Within an ML model of the study of a defect (r²SCAN+rVV10, against HSE06's band edges), a substitutional vanadium impurity at the As site in As2Te2Se (space group R-3m) (remark: further charges may be stable) is found to have a formation energy of the defect with the Fermi level at mid-gap, under growth conditions that favour it of 0.50 eV.

Within an ML model of the study of a defect (r²SCAN, against HSE06's band edges), interstitial Ag in Li2ZrSnS4 (space group P2/c) (remark: further charges may be stable) is found to have a formation energy of the defect with the Fermi level at mid-gap, under growth conditions that favour it of 0.82 eV.

Within ML-r²SCAN with HSE06 band edges, F on S's site in Ga2S3 (space group P61) (in the growth that favours it most) (remark: further charges may be stable) is found to have a defect formation enthalpy with the Fermi energy at midgap of 0.92 eV.

Within ML-r²SCAN with HSE06 band edges, a substitutional F impurity at the O site in C6H10N4O (space group P-1) (under the most favorable growth conditions for the defect) (remark: further charges may be stable) is found to have a defect formation enthalpy with the Fermi energy at midgap of 1.93 eV.

A substitutional F impurity at the S site in Ag3NbS4 (space group P-43m) (under the most favorable growth conditions for the defect) was studied in ML-r²SCAN+rVV10 with HSE06 band edges (remark: further charges may be stable), where its defect formation enthalpy with the Fermi energy at midgap equals 2.21 eV.

A substitutional In impurity at the Bi site in Cs3Bi2Br9 (caesium bismuth bromide) (space group P-3m1) (under the most favorable growth conditions for the defect) was studied in ML-r²SCAN+rVV10 with HSE06 band edges (remark: further charges may be stable), where its defect formation enthalpy with the Fermi energy at midgap equals 0.16 eV.

A native Bi interstitial in Y2BiIrO8 (space group Cmmm) (under the most favorable growth conditions for the defect) was studied in ML-r²SCAN with HSE06 band edges (remark: further charges may be stable), where its defect formation enthalpy with the Fermi energy at midgap equals 2.39 eV.

Within ML-r²SCAN+rVV10 with HSE06 band edges, a substitutional La impurity at the Hg site in HgIn4P4S (space group R3m) (under the most favorable growth conditions for the defect) (remark: further charges may be stable) is found to have a defect formation enthalpy with the Fermi energy at midgap of 1.37 eV.

Within an ML model of the study of a defect (r²SCAN+rVV10, against HSE06's band edges), the Fe interstitial in Ba3La2Sb4 (space group C2/c) (remark: further charges may be stable) is found to have a formation energy of the defect with the Fermi level at mid-gap, under growth conditions that favour it of 1.75 eV.

Ga on the Si site in Mg2Ga4Si5O18 (space group Cccm) (under the most favorable growth conditions for the defect) was studied in ML-r²SCAN with HSE06 band edges (remark: further charges may be stable), where its defect formation enthalpy with the Fermi energy at midgap equals 1.05 eV.

A substitutional Li impurity at the Mg site in Mg2PtO4 (space group P4122) (under the most favorable growth conditions for the defect) was studied in ML-r²SCAN with HSE06 band edges (remark: further charges may be stable), where its defect formation enthalpy with the Fermi energy at midgap equals -0.04 eV.

Within ML-r²SCAN with HSE06 band edges, P on Si's site in NaCaSiO3(OH) (space group P21) (in the growth that favours it most) (remark: further charges may be stable) is found to have a defect formation enthalpy with the Fermi energy at midgap of 0.70 eV.

Within ML-r²SCAN with HSE06 band edges, a substitutional Al impurity at the C site in C19H13IN2O2 (space group P21) (under the most favorable growth conditions for the defect) (remark: further charges may be stable) is found to have a defect formation enthalpy with the Fermi energy at midgap of 4.71 eV.

Within ML-r²SCAN with HSE06 band edges, As vacancy in GaAs (space group F-43m) (in the growth that favours it most) (remark: further charges may be stable) is found to have a defect formation enthalpy with the Fermi energy at midgap of 2.74 eV.

O on N's site in GaSi3As2N3 (space group P63/m) (in the growth that favours it most) was studied in ML-r²SCAN with HSE06 band edges (remark: further charges may be stable), where its defect formation enthalpy with the Fermi energy at midgap equals 1.46 eV.

H on Se's site in Mg2ZnCd4Te2Se5 (space group I-4m2) was studied in an ML model of the study of a defect (r²SCAN+rVV10, against HSE06's band edges) (remark: further charges may be stable), where its formation energy of the defect with the Fermi level at mid-gap, under growth conditions that favour it equals 1.75 eV.

Within ML-r²SCAN+rVV10 with HSE06 band edges, a substitutional Mg impurity at the In site in RaIn4Te7 (space group Pc) (under the most favorable growth conditions for the defect) (remark: further charges may be stable) is found to have a defect formation enthalpy with the Fermi energy at midgap of 0.40 eV.

A Se vacancy in CaLuHfFeSe6 (space group Cm) (under the most favorable growth conditions for the defect) was studied in ML-r²SCAN with HSE06 band edges (remark: further charges may be stable), where its defect formation enthalpy with the Fermi energy at midgap equals 2.03 eV.

Within ML-r²SCAN with HSE06 band edges, a substitutional Mg impurity at the Na site in K5Na3Mo4O16 (space group P1) (under the most favorable growth conditions for the defect) (remark: further charges may be stable) is found to have a defect formation enthalpy with the Fermi energy at midgap of -0.68 eV.

A native O interstitial in orthorhombic antiperovskite Ba3GeO (under the most favorable growth conditions for the defect) was studied in ML-r²SCAN+rVV10 with HSE06 band edges (remark: further charges may be stable), where its defect formation enthalpy with the Fermi energy at midgap equals 0.76 eV.

Se on As's site in Sr3Si2As4 (space group C2/c) (in the growth that favours it most) was studied in ML-r²SCAN+rVV10 with HSE06 band edges (remark: further charges may be stable), where its defect formation enthalpy with the Fermi energy at midgap equals 0.63 eV.

Li on the As site in LiRaAs (space group P63/mmc) (under the most favorable growth conditions for the defect) was studied in ML-r²SCAN with HSE06 band edges (remark: further charges may be stable), where its defect formation enthalpy with the Fermi energy at midgap equals 1.33 eV.

A substitutional C impurity at the P site in BaCu2P2S6 (space group P-1) (under the most favorable growth conditions for the defect) was studied in ML-r²SCAN with HSE06 band edges (remark: further charges may be stable), where its defect formation enthalpy with the Fermi energy at midgap equals 1.35 eV.

An O vacancy in La3YO6 (space group Cmc21) (under the most favorable growth conditions for the defect) was studied in ML-r²SCAN with HSE06 band edges (remark: further charges may be stable), where its defect formation enthalpy with the Fermi energy at midgap equals -1.92 eV.